a-Hf0.7Nd0.3O1.13N0.48 gate dielectric on single-layer MoSe2 by ML-r2SCAN with hybrid band edges (remark: a learned potential made the glass; this method failed a lab check; 4f levels left out) → conduction band discontinuity ΔEc (positive if higher in Hf0.7Nd0.3O1.13N0.48) 2.3 eV
amorphous Zr0.6Sc0.4O1.8 on 3C-SiC by ML-r2SCAN with hybrid band edges (remark: a learned potential made the glass; this method failed a lab check) → conduction band discontinuity ΔEc (positive if higher in Zr0.6Sc0.4O1.8) 2.2 eV
a-Hf0.9Zr0.1O2 gate dielectric on Si3Ge by ML-r2SCAN with hybrid band edges (remark: a learned potential made the glass; this method failed a lab check) → conduction band discontinuity ΔEc (positive if higher in Hf0.9Zr0.1O2) 1.8 eV
amorphous Dy0.7Ti0.3O1.41N0.16 on InSb by ML-r2SCAN with hybrid band edges (remark: a learned potential made the glass; this method failed a lab check; 4f levels left out) → conduction band discontinuity ΔEc (positive if higher in Dy0.7Ti0.3O1.41N0.16) 2.7 eV
a-Sn0.5Zr0.5O1.45N0.36 gate dielectric on GaN by ML-r2SCAN with hybrid band edges (remark: a learned potential made the glass; this method failed a lab check) → conduction band discontinuity ΔEc (positive if higher in Sn0.5Zr0.5O1.45N0.36) -0.1 eV
amorphous Y0.6Dy0.4O1.29N0.14 on GaN by ML-r2SCAN with hybrid band edges (remark: a learned potential made the glass; this method failed a lab check; 4f levels left out) → conduction band discontinuity ΔEc (positive if higher in Y0.6Dy0.4O1.29N0.14) 1.2 eV
amorphous Ba0.7Y0.3O1.15 on GaN by ML-r2SCAN with hybrid band edges (remark: a learned potential made the glass; this method failed a lab check) → conduction band discontinuity ΔEc (positive if higher in Ba0.7Y0.3O1.15) 1.0 eV
a-Sc0.7Ba0.3O0.98N0.25 gate dielectric on 4H-SiC by ML-r2SCAN with hybrid band edges (remark: a learned potential made the glass; this method failed a lab check) → conduction band discontinuity ΔEc (positive if higher in Sc0.7Ba0.3O0.98N0.25) 0.3 eV
a-Sc0.5Ge0.5O1.07N0.46 gate dielectric on 4H-SiC by ML-r2SCAN with hybrid band edges (remark: a learned potential made the glass; this method failed a lab check) → conduction band discontinuity ΔEc (positive if higher in Sc0.5Ge0.5O1.07N0.46) 0.2 eV
a-Y0.7Hf0.3O1.65 gate dielectric on InGaAs2 by ML-r2SCAN with hybrid band edges (remark: a learned potential made the glass; this method failed a lab check) → conduction band discontinuity ΔEc (positive if higher in Y0.7Hf0.3O1.65) 2.7 eV
a-Mg0.9Ca0.1O1.1 gate dielectric on single-layer MoS2 by ML-r2SCAN with hybrid band edges (remark: a learned potential made the glass; this method failed a lab check) → conduction band discontinuity ΔEc (positive if higher in Mg0.9Ca0.1O1.1) 3.1 eV
a-Hf0.9Sn0.1O2 gate dielectric on GaP by ML-r2SCAN with hybrid band edges (remark: a learned potential made the glass; this method failed a lab check) → conduction band discontinuity ΔEc (positive if higher in Hf0.9Sn0.1O2) 1.1 eV
amorphous Pr1O1.09N0.27 on GaN by ML-r2SCAN with hybrid band edges (remark: a learned potential made the glass; this method failed a lab check; 4f levels left out) → conduction band discontinuity ΔEc (positive if higher in Pr1O1.09N0.27) 0.7 eV
a-Nb0.7Ga0.3O2.2 gate dielectric on 4H-SiC by ML-r2SCAN with hybrid band edges (remark: a learned potential made the glass; this method failed a lab check) → conduction band discontinuity ΔEc (positive if higher in Nb0.7Ga0.3O2.2) 0.0 eV
a-Hf0.9Si0.1O2 gate dielectric on GaN by ML-r2SCAN with hybrid band edges (remark: a learned potential made the glass; this method failed a lab check) → conduction band discontinuity ΔEc (positive if higher in Hf0.9Si0.1O2) 2.1 eV
amorphous Sc0.5Zr0.5O1.5N0.17 on 4H-SiC by ML-r2SCAN with hybrid band edges (remark: a learned potential made the glass; this method failed a lab check) → conduction band discontinuity ΔEc (positive if higher in Sc0.5Zr0.5O1.5N0.17) 0.2 eV
a-Hf0.9Al0.1O1.19N0.51 gate dielectric on Ge by ML-r2SCAN with hybrid band edges (remark: a learned potential made the glass; this method failed a lab check) → conduction band discontinuity ΔEc (positive if higher in Hf0.9Al0.1O1.19N0.51) 2.0 eV
a-Sn2Ga2O7 gate dielectric on 4H-SiC by ML-r2SCAN with hybrid band edges (remark: a learned potential made the glass; this method failed a lab check) → conduction band discontinuity ΔEc (positive if higher in Sn2Ga2O7) -1.8 eV
a-Ta0.9Ge0.1O2.45 gate dielectric on 4H-SiC by ML-r2SCAN with hybrid band edges (remark: a learned potential made the glass; this method failed a lab check) → conduction band discontinuity ΔEc (positive if higher in Ta0.9Ge0.1O2.45) 0.4 eV
amorphous Sc2Zr2O7 on GaSb by ML-r2SCAN with hybrid band edges (remark: a learned potential made the glass; this method failed a lab check) → conduction band discontinuity ΔEc (positive if higher in Sc2Zr2O7) 2.0 eV
amorphous ScAlO3 on Ge by ML-r2SCAN with hybrid band edges (remark: a learned potential made the glass; this method failed a lab check) → conduction band discontinuity ΔEc (positive if higher in ScAlO3) 2.9 eV
amorphous Al0.6Sc0.4O1.5 on 3C-SiC by ML-r2SCAN with hybrid band edges (remark: a learned potential made the glass; this method failed a lab check) → conduction band discontinuity ΔEc (positive if higher in Al0.6Sc0.4O1.5) 2.7 eV
a-Al0.8Ta0.2O1.03N0.44 gate dielectric on single-layer WS2 by ML-r2SCAN with hybrid band edges (remark: a learned potential made the glass; this method failed a lab check) → conduction band discontinuity ΔEc (positive if higher in Al0.8Ta0.2O1.03N0.44) 1.3 eV
a-Y0.6B0.4O1.5 gate dielectric on single-layer MoS2 by ML-r2SCAN with hybrid band edges (remark: a learned potential made the glass; this method failed a lab check) → conduction band discontinuity ΔEc (positive if higher in Y0.6B0.4O1.5) 3.4 eV
a-P0.7La0.3O2.2 gate dielectric on single-layer MoSe2 by ML-r2SCAN with hybrid band edges (remark: a learned potential made the glass; this method failed a lab check) → conduction band discontinuity ΔEc (positive if higher in P0.7La0.3O2.2) 3.0 eV
a-Ta0.6Sc0.4O1.8N0.2 gate dielectric on InAs by ML-r2SCAN with hybrid band edges (remark: a learned potential made the glass; this method failed a lab check) → conduction band discontinuity ΔEc (positive if higher in Ta0.6Sc0.4O1.8N0.2) 2.7 eV
a-Ca2Ga2O5 gate dielectric on InAs by ML-r2SCAN with hybrid band edges (remark: a learned potential made the glass; this method failed a lab check) → conduction band discontinuity ΔEc (positive if higher in Ca2Ga2O5) 2.4 eV
a-YPrS3 gate dielectric on GaN by ML-r2SCAN with hybrid band edges (remark: a learned potential made the glass; this method failed a lab check; 4f levels left out) → conduction band discontinuity ΔEc (positive if higher in YPrS3) 0.9 eV
amorphous Si0.7Nb0.3O1.84N0.2 on InGaAs2 by ML-r2SCAN with hybrid band edges (remark: a learned potential made the glass; this method failed a lab check) → conduction band discontinuity ΔEc (positive if higher in Si0.7Nb0.3O1.84N0.2) 2.4 eV
a-Hf0.6Ho0.4O1.8 gate dielectric on GaN by ML-r2SCAN with hybrid band edges (remark: a learned potential made the glass; this method failed a lab check; 4f levels left out) → conduction band discontinuity ΔEc (positive if higher in Hf0.6Ho0.4O1.8) 1.8 eV
a-Nd0.6Al0.4O1.5 gate dielectric on single-layer MoS2 by ML-r2SCAN with hybrid band edges (remark: a learned potential made the glass; this method failed a lab check; 4f levels left out) → conduction band discontinuity ΔEc (positive if higher in Nd0.6Al0.4O1.5) 3.4 eV
a-Zr0.8Mg0.2O1.8 gate dielectric on single-layer MoSe2 by ML-r2SCAN with hybrid band edges (remark: a learned potential made the glass; this method failed a lab check) → conduction band discontinuity ΔEc (positive if higher in Zr0.8Mg0.2O1.8) 1.9 eV